crystal	theory	remark	result
junction between Ca0.5Pb0.5HfO3 and PbHf0.25Ti0.75O3 on a (001) CaZrO3 substrate	an ML model of a dielectric-dependent hybrid+SOC	this method failed a lab check	VBM of Ca0.5Pb0.5HfO3 relative to PbHf0.25Ti0.75O3 0.05 eV
junction between KTa0.5Sb0.5O3 and YLuO3 on a (001) Ba0.5Sr0.5TiO3 substrate	an ML model of a dielectric-dependent hybrid+SOC	this method failed a lab check	VBM of KTa0.5Sb0.5O3 relative to YLuO3 -0.87 eV
junction between β-(In0.25Ga0.75)2O3 and β-Al0.5In0.5GaO3 on a (010) β-In2O3 substrate	an ML model of a dielectric-dependent hybrid+SOC	this method failed a lab check	VBM of β-In0.5Ga1.5O3 relative to β-Al0.5In0.5GaO3 -0.15 eV
junction between β-(Al0.625Ga0.375)2O3 and β-Al0.75In0.25GaO3 on a (010) β-Al0.5In0.25Ga1.25O3 substrate	an ML model of a dielectric-dependent hybrid+SOC	this method failed a lab check	VBM of β-Al1.25Ga0.75O3 relative to β-Al0.75In0.25GaO3 -0.08 eV
junction between KNbO3 and Ba0.5Ca0.5HfO3 on a (001) SrTiO3 substrate	an ML model of a dielectric-dependent hybrid+SOC	this method failed a lab check	VBM of KNbO3 relative to Ba0.5Ca0.5HfO3 0.21 eV
BaTi0.5Ge0.5O3/Ba0.5Sr0.5TiO3 on Sr0.5Ca0.5Zr0.5Ti0.5O3(001)	an ML model of a dielectric-dependent hybrid+SOC	this method failed a lab check	VBM of BaTi0.5Ge0.5O3 relative to Ba0.5Sr0.5TiO3 -0.21 eV
junction between CaSnO3 and K0.5Ag0.5SbO3 on a (001) BaTiO3 substrate	an ML model of a dielectric-dependent hybrid+SOC	this method failed a lab check	VBM of CaSnO3 relative to K0.5Ag0.5SbO3 -1.18 eV
junction between K0.5Ag0.5NbO3 and KNbO3 on a (001) CaZr0.5Ge0.5O3 substrate	an ML model of a dielectric-dependent hybrid+SOC	this method failed a lab check	VBM of K0.5Ag0.5NbO3 relative to KNbO3 0.50 eV
junction between KNbO3 and PbHf0.5Ti0.5O3 on a (001) LaAl0.5In0.5O3 substrate	an ML model of a dielectric-dependent hybrid+SOC	this method failed a lab check	VBM of KNbO3 relative to PbHf0.5Ti0.5O3 -0.89 eV
junction between LaScO3 and La0.5Bi0.5Al0.25Sc0.75O3 on a (001) K0.5Ag0.5TaO3 substrate	an ML model of a dielectric-dependent hybrid+SOC	this method failed a lab check	VBM of LaScO3 relative to La0.5Bi0.5Al0.25Sc0.75O3 -0.80 eV
junction between Sr0.5Pb0.5TiO3 and La0.5Bi0.5ScO3 on a (001) PrScO3 substrate	an ML model of a dielectric-dependent hybrid+SOC	this method failed a lab check	VBM of Sr0.5Pb0.5TiO3 relative to La0.5Bi0.5ScO3 0.20 eV
junction between PbTiO3 and KSbO3 on a (001) GdScO3 substrate	an ML model of a dielectric-dependent hybrid+SOC	this method failed a lab check	VBM of PbTiO3 relative to KSbO3 1.45 eV